Predictions of a model fitted to DFT

When monolayer WS2 on IrO2(110) is calculated with ML-r2SCAN+rVV10 with HSE06 band edges (remark: this method failed a lab check), the n-type barrier height is 1.56 eV.